| compound | theory | remark | n-type SBH [eV] |
|---|---|---|---|
| Fm-3m Au(111) on I41/a SrMgF4(101) | ML-r²SCAN+rVV10 with HSE06 band edges | this method failed a lab check | 4.53 |
| tetragonal YSi₂(001)/cubic SnF₃(111) contact | ML-r²SCAN+rVV10 with HSE06 band edges | this method failed a lab check | 1.06 |
| α-V₂C(010)/cubic Si(111) contact | ML-r²SCAN+rVV10 with HSE06 band edges | this method failed a lab check | 0.46 |
| Im-3m V(110) on Amm2 La4O4Se3(110) | ML-r²SCAN+rVV10 with HSE06 band edges | this method failed a lab check | 0.29 |
| cubic ZrRh₃(100)/rhombohedral Al₂O₃(11-23) contact | ML-r²SCAN+rVV10 with HSE06 band edges | this method failed a lab check | 4.02 |
| Fm-3m Co2MnSi(110) on P3121 Se(10-10) | ML-r²SCAN+rVV10 with HSE06 band edges | this method failed a lab check | 1.08 |
| hexagonal Nb₃Te₄(10-10)/monoclinic LuTaO₄(010) contact | ML-r²SCAN+rVV10 with HSE06 band edges | this method failed a lab check | 0.79 |
| α-MoB(001)/vacancy-ordered double perovskite Cs₂ZrCl₆(100) contact | ML-r²SCAN+rVV10 with HSE06 band edges | this method failed a lab check | 1.45 |
| Fm-3m Pt(111) on P63mc BeO(10-10) | ML-r²SCAN+rVV10 with HSE06 band edges | this method failed a lab check | 5.58 |
| hexagonal WN(10-12)/rhombohedral ScBO₃(10-14) contact | ML-r²SCAN+rVV10 with HSE06 band edges | this method failed a lab check | 1.80 |
| Fm-3m NdSe(100) on R3c BiFeO3(11-20) | ML-r²SCAN+rVV10 with HSE06 band edges | this method failed a lab check; 4f levels left out | 0.81 |
| fcc Pt(111)/tetragonal PrOBr(001) contact | ML-r²SCAN+rVV10 with HSE06 band edges | this method failed a lab check; 4f levels left out | 2.54 |
| Fm-3m LaBi(100) on I4/mmm Sr2ZnN2(110) | ML-r²SCAN+rVV10 with HSE06 band edges | this method failed a lab check | 0.23 |
| L12 VIr₃(100)/cubic InP(111)B contact | ML-r²SCAN+rVV10 with HSE06 band edges | this method failed a lab check | 0.53 |
| P63/mmc Hf(0001) on P4/nmm SmSF(001) | ML-r²SCAN+rVV10 with HSE06 band edges | this method failed a lab check; 4f levels left out | -0.37 |
| cubic LaSb(100)/hexagonal InGaO₃(10-12) contact | ML-r²SCAN+rVV10 with HSE06 band edges | this method failed a lab check | -0.33 |
| Pnma Pt3Ge2(001) on C2/m HgCdO2(11-1) | ML-r²SCAN+rVV10 with HSE06 band edges | this method failed a lab check | 0.07 |
| cubic Ir(100)/tetragonal AlGaAs₂(001) [zincblende (100)] contact | ML-r²SCAN+rVV10 with HSE06 band edges | this method failed a lab check | 1.05 |
| orthorhombic NiGe(101)/hexagonal Li₃P(0001) contact | ML-r²SCAN+rVV10 with HSE06 band edges | this method failed a lab check | 0.16 |
| Fm-3m TiN(100) on P-43m Cu3NbS4(110), fit 3 | ML-r²SCAN+rVV10 with HSE06 band edges | this method failed a lab check | 0.69 |
| bcc Na(100)/tetragonal Ca₄As₂O(001) contact | ML-r²SCAN+rVV10 with HSE06 band edges | this method failed a lab check | 0.20 |
| P213 CoSi(110) on I4/mmm Sr4P2O(001), fit 2 | ML-r²SCAN+rVV10 with HSE06 band edges | this method failed a lab check | 0.62 |
| hexagonal Ti(10-11)/β-PbF₂(111) contact | ML-r²SCAN+rVV10 with HSE06 band edges | this method failed a lab check | 1.82 |
| fcc Al(100)/cubic Mg₂Ge(111) contact | ML-r²SCAN+rVV10 with HSE06 band edges | this method failed a lab check | 0.15 |